Estimated by a model fitted to DFT

## GdTaO4 (001) (P2/c) grown on ThO2 (110) (Fm-3m)
surrogate r2SCAN+rVV10 results
work of separation: 1.26 J/m²

## Al3Sc (111) coating on B-terminated NbB2 (0001)
surrogate r2SCAN+rVV10 results
remark: this method has passed no lab check, and failed one on pairs that react
work of separation: 3.11 J/m²

## ScPd3 (111) (Pm-3m) grown on VN (100) (Fm-3m)
surrogate r2SCAN+rVV10 results
work of separation: 2.23 J/m²

## Cu (100) (Fm-3m) grown on Ni2In3 (0001) (P-3m1)
surrogate r2SCAN+rVV10 results
work of separation: 2.32 J/m²

## NdPt2 (110) (Fd-3m) grown on Hf (10-10) (P6_3/mmc)
surrogate r2SCAN+rVV10 results
work of separation: 4.12 J/m²

## NiMnSb (111) (F-43m) grown on Nb6C5 (110) (C2/m)
surrogate r2SCAN+rVV10 results
work of separation: 3.8 J/m²

## Pnma Ni2Si(001) on Fm-3m CoSi2(111)
surrogate r2SCAN+rVV10 results
work of separation: 3.17 J/m²

## F-43m BeSe(100) on P63mc CdSe(11-20)
surrogate r2SCAN+rVV10 results
work of separation: 0.87 J/m²

## Ti5Te4 (100) (I4/m) grown on NiSb (10-10) (P6_3/mmc)
surrogate r2SCAN+rVV10 results
work of separation: 1.04 J/m²

## R-3m Sb(01-15) on I4/mmm CsAuCl3(112)
surrogate r2SCAN+rVV10 results
remark: this method failed a lab check: work of separation
work of separation: 0.32 J/m²

## Ca3Ti2O7 (110) (Cmc2_1) grown on LuPO4 (110) (I4_1/amd)
surrogate r2SCAN+rVV10 results
work of separation: 0.98 J/m²

## P63/m Nb3S4(10-10) on P63mc ZnO(10-10)
surrogate r2SCAN+rVV10 results
remark: this method failed a lab check: work of separation
work of separation: 1.33 J/m²